compound; space group; theory; estimated Eg [eV]
orthorhombic Ba₂S₃TeZr; Immm; ML-HSE; 0.78
orthorhombic LaTe₄Y₃; Cmmm; ML-HSE; 0.00
cubic Cu₆S₈TiW; F4̄3m; ML-HSE; 2.26
rhombohedral Cd₂Li₅N₃; R3̄m; ML-DD-r²SCANH with spin-orbit coupling; 1.51
AgSbO2; P21; ML-HSE; 2.65
orthorhombic Mg₃O₅Ru; Pmmm; ML-HSE; 1.51
Hf8O13; R-3; ML-GW (G₀W₀@r²SCAN); 1.21
MoTa6Pt2; C2/m; ML-HSE; 0.00